Machine-learning estimates, not calculations

{"formula": "Fm-3m HfO2(111) on F-43m BN(110)", "xc": "ML-r2SCAN+rVV10", "work of separation [J/m²]": 1.35}
{"formula": "I4/mmm ZrH2(101) on Fm-3m Fe3Al(110)", "xc": "ML-r2SCAN+rVV10", "work of separation [J/m²]": 2.86}
{"formula": "cubic TaN(100) on top of β-Mo2N(001)", "xc": "ML-r2SCAN+rVV10", "work of separation [J/m²]": 3.61}
{"formula": "TaN(11-20) (P-62m) on top of fcc Pt(100)", "xc": "ML-r2SCAN+rVV10", "work of separation [J/m²]": 2.64}
{"formula": "β-W(100) on top of cubic NbC(100)", "xc": "ML-r2SCAN+rVV10", "work of separation [J/m²]": 4.11}
{"formula": "orthorhombic ZrGeTe4(010) on top of orthorhombic K2PtS2(011)", "xc": "ML-r2SCAN+rVV10", "work of separation [J/m²]": 0.25}
{"formula": "trigonal SrSb2O6(10-12) on top of c-BN(110)", "xc": "ML-r2SCAN+rVV10", "work of separation [J/m²]": 1.37}
{"formula": "rhombohedral LiPb(11-20) on top of orthorhombic Rh2O3(001)", "xc": "ML-r2SCAN+rVV10", "remark": "this method failed a lab check: work of separation", "work of separation [J/m²]": 2.44}
{"formula": "cubic ScSb(100) on top of trigonal MgI2(0001)", "xc": "ML-r2SCAN+rVV10", "remark": "this method failed a lab check: work of separation", "work of separation [J/m²]": 0.16}
{"formula": "trigonal CaZn2As2(0001) on top of cubic PbS(111)", "xc": "ML-r2SCAN+rVV10", "work of separation [J/m²]": 0.64}
{"formula": "tetragonal W5Si3(100) on top of trigonal Ti6O(10-10)", "xc": "ML-r2SCAN+rVV10", "work of separation [J/m²]": 5.17}
{"formula": "tetragonal AlInAs2(001) [zincblende (100)] on top of tetragonal Cu2ZnSnSe4(001)", "xc": "ML-r2SCAN+rVV10", "work of separation [J/m²]": 1.79}
{"formula": "L12 HfIr3(111) on top of cubic V3Ge(111)", "xc": "ML-r2SCAN+rVV10", "work of separation [J/m²]": 5.01}
{"formula": "Pm-3m PrHg(100) on Fm-3m ScS(100)", "xc": "ML-r2SCAN+rVV10", "work of separation [J/m²]": 1.75}
{"formula": "scheelite-type ZrGeO4(112) on top of cubic KBr(100)", "xc": "ML-r2SCAN+rVV10", "work of separation [J/m²]": 0.45}
{"formula": "cubic SrHg(100) on top of fcc Al(100)", "xc": "ML-r2SCAN+rVV10", "work of separation [J/m²]": 1.87}